single-layer SnSe₂/Al(100) interface | ML-r2SCAN+rVV10 with HSE06 band edges (remark: this method failed a lab check) | electron barrier: 0.29 eV
single-layer WS₂/Ta₂Se interface | ML-r2SCAN+rVV10 with HSE06 band edges (remark: this method failed a lab check) | electron barrier: 0.25 eV
monolayer ZrNCl on CoSi2(111) | ML-r2SCAN+rVV10 with HSE06 band edges (remark: this method failed a lab check) | electron barrier: 0.43 eV
monolayer h-BN on Ru(10-11) | ML-r2SCAN+rVV10 with HSE06 band edges (remark: this method failed a lab check) | electron barrier: 2.41 eV
single-layer MoTe₂/NbS₂ interface | ML-r2SCAN+rVV10 with HSE06 band edges (remark: this method failed a lab check) | electron barrier: 1.41 eV
monolayer MoSSe (S side down) on ZrSiSe | ML-r2SCAN+rVV10 with HSE06 band edges (remark: this method failed a lab check) | electron barrier: 0.64 eV
single-layer WSi₂N₄/TiC(100) interface | ML-r2SCAN+rVV10 with HSE06 band edges (remark: this method failed a lab check) | electron barrier: 1.39 eV
monolayer SnO on TaN(100) | ML-r2SCAN+rVV10 with HSE06 band edges (remark: this method failed a lab check) | electron barrier: 1.52 eV